Surrogate-model predictions

Compound & Space group & Case & Theory & Remark & Result \\
\hline
3C-SiC & - & complex of Al at a Si site and Lu on the C site & estimated HSE06 & shallow levels aren't counted & +1/0 level, VBM-referenced 1.26 eV \\
monoclinic HfO2 & P21/c & P on O's site next to Re on Hf's site & surrogate HSE06 & shallow levels aren't counted & transition level above valence band (+6/+5) 1.52 eV \\